Estimates from a network trained on simulations for possibly hypothetical materials:

When Zr5Re4MoN12 [P3m1] is calculated with ML-r2SCAN meta-GGA, the estimated Eg is 0.00 eV.
We ran ML-r2SCAN meta-GGA on HfPdIn5 [P4/mmm] and found that its estimated Eg is 0.00 eV.
We ran ML-r2SCAN meta-GGA on Y3ScRu8 [R3m] and found that its estimated Eg is 0.00 eV.
When Ge2I3Br [P-3m1] is calculated with ML-r²SCAN+rVV10, the estimated Eg is 2.08 eV.
We ran ML-r2SCAN meta-GGA on MoCr5Ir6 [Immm] and found that its estimated Eg is 0.00 eV.
We ran ML-r²SCAN+U on V5W3O20 [P1] and found that its estimated Eg is 0.77 eV.
We ran ML-r2SCAN meta-GGA on LiPaCS [R-3m] and found that its estimated Eg is 0.77 eV.
When BaCa2O3 [Ccce] is calculated with ML-r2SCAN meta-GGA, the estimated Eg is 3.08 eV.